Estimates, from a fitted model

# ML-estimated index n; ML-estimated linear expansion coefficient [10⁻⁶/K]
BaEu₂FeH₁₇Mg₄ 2.19 16.3
Zn₀.₈₇Fe₀.₁₃Al₂O₄ 1.77 6.4
BrCl₆Cs₃Pt 1.74 42.7
C₀.₉₈B₀.₀₂ 2.46 1.9
As₂BeSi 3.16 5.3
N₃.₈₈Al₀.₁₂H₄ 1.60 34.5
Cl₁₃Nb₂Rb₃ 1.81 37.3
AlTl2AgF6 1.68 21.8
Ca₁.₉₉Na₀.₀₁Mg₀.₀₁Al₀.₀₁SiO₄ 1.69 9.7
Br₆H₈N₄PdZr₂ 1.99 23.1
bromine monofluoride [#36] 1.88 45.0
Cl₄Mn 2.12 29.1
Li₂Cu₀.₉₆Co₀.₀₄SiO₄ 1.72 10.0
Al0.63In0.37N 2.26 4.4
Cl₂H₁₂O₆Zn 1.52 25.8
BrH₆O₁₅P₃Sr₅ 1.65 17.7
Nb0.34Ta0.66BO4 2.22 3.9
Cd3N0.95Na0.05F3 [Pm-3m] 1.93 16.9
BaZr₀.₅₁Ti₀.₄₉O₃ 2.25 8.8
GaO₄RbTi 1.72 12.2
PbZr0.24Ti0.76O3 2.50 6.7
K₂Mg₂O₁₂Se₃ 1.60 19.7
germanium carbide [#186] 2.77 3.3
Bi₄Co₃Ge₃O₁₇Pd₂ 2.19 9.0
CsO₂PSe 1.71 28.9
BaNiP2O7 [P21/c] 1.68 12.4
O₄Rb₂Te 1.61 27.5
Cl₆Cs₃FeNa 1.63 29.7
Ag₆O₈SiW 2.25 14.5
Ba₀.₂₅₉Mg₀.₀₄₀₅Sr₀.₃₃₆Ni₀.₃₆₄₅F₂ 1.48 18.1
BeSb₂Si 3.65 5.6
silver hexafluoroaluminate 1.60 19.2